Machine-learning estimates, not calculations

tetragonal SnO, F at an O site next to a N interstitial / ML-estimated HSE06 / binding energy with the Fermi level at the valence band's top -0.07 eV
monoclinic HfO2, Fe on Hf's site next to Sr on Hf's site / surrogate HSE06 / neutral complex dissociation energy 0.97 eV
InGaZnO4 (space group P2/m), Ge_In-Si_Ga complex, an ordered alloy / estimated HSE06 / binding energy in the neutral charge state -0.28 eV
rutile TiO2, substitutional Sc on the Ti site next to Ba on the Ti sublattice / surrogate HSE06 / binding energy (positive if they attract) (Ba_Ti(0) + Sc_Ti(-1) → Ba_Ti–Sc_Ti(-1)) 0.21 eV